Machine-learning estimates, not calculations

SmRh (111) (Pm-3m) with a TaGe2 (0001) (P6222) overlayer was studied in surrogate r2SCAN+rVV10, where its work of separation equals 3.38 J/m^2.
Zr3AlN (001) (Cmcm) with a TiB2 (10-11) (P6/mmm) overlayer was studied in surrogate r2SCAN+rVV10, where its work of separation equals 3.25 J/m^2.
ZrW2 (111) (Fd-3m) with a DyH2 (111) (Fm-3m) overlayer was studied in surrogate r2SCAN+rVV10, where its work of separation equals 2.89 J/m^2.
Pnnm PtGe2(101) on Fm-3m Na2O(111) was studied in surrogate r2SCAN+rVV10 (remark: this method failed a lab check: work of separation), where its work of separation equals 0.82 J/m^2.